These calculated values have been blurred a little, so none is exact.

The approximate DFT (r2SCAN) vacancy formation energy E_f for vacancy-mediated manganese diffusion on the tantalum sublattice in bcc Ta is 2.93 eV.
Property: upper-bound migration barrier for 3D percolation; system: vacancy-mediated gallium diffusion on the titanium sublattice in anatase TiO2 (q = -5) (remark: The guest and the vacancy have formal charges of one sign, so they may repel, and be kept together only by the definition); approximate DFT (r2SCAN) value: 2.3 eV.
Within approximate hybrid DFT (HSE06), the total energy with the impurity replacing Si in the interior of Si minus that with it at the main interface site for Sn replacing Ge or Si at the interface between Si0.5Ge0.5 and the Si(001) substrate (1.69·10¹⁴ at./cm²) (remark: the alloy is an ordered stand-in) comes to about 0.00 eV.
Approximate DFT (r2SCAN) | a complex of a tin-for-hafnium substitution and a nitrogen interstitial defect in monoclinic HfO2 (remark: Sn_Hf–N_i(+5) may not be converged) | metastable charge-state transition level (5+/4+) referenced to the VBM | about -0.28 eV
For a complex of a silicon-for-lanthanum substitution and an oxygen vacancy in hexagonal La2O3 (P-3m1, no. 164), we find the approximate hybrid DFT (HSE06) metastable charge-state transition level (+/0) under the CBM to be 1.40 eV.
With the approximate hybrid DFT (HSE06) functional, the Eb (neutral defects, energy released on pairing) for a complex of a zinc antisite on the gallium site and a gallium vacancy in ZnGaInO4 (P2/m, no. 10, atomically ordered alloy) (remark: the host may rearrange around Zn_Ga–v_Ga(0); the host may rearrange around v_Ga(0); v_Ga can rearrange into a lower defect) works out to 1.43 eV.
With exchange and correlation described by approximate DFT (r2SCAN), the lowest energy found at a separation of 4.65 Å relative to the nearest-neighbor pair (charge state +1) for a complex of a strontium-for-lanthanum substitution and an oxygen vacancy in rhombohedral AlLaO3 is 0.0 eV.
